Mg2Hf2Cr3 (R-3m) by ML-DFT (r2SCAN) → plasma frequency 2.4 eV
orthorhombic TaSbO₄ (Pna2₁, orthorhombic), point defect Cl_O by ML-hybrid DFT (HSE06) (remark: further charges may be stable) → E(0/+1) - E_VBM 3.6 eV